Estimates, from a fitted model

Columns: ML-estimated Young's modulus E [gigapascals]; ML-estimated bulk modulus K [GPa]; ML-estimated total thermal conductivity [W/(m K)]
Ni2AsB4: 265 190 26.0
Y3Zr2Cu10Ag6: 108 110 21.2
SmCoSb4: 112 80 7.9
Hf2ScSb: 119 100 14.9
Fm-3m Ti0.61Nb0.39C: 499 260 37.6
Ti2PtN: 276 240 18.6
Pd3.41Rh0.59: 161 190 57
CrTa0.6Nb0.4O4: 281 180 3.36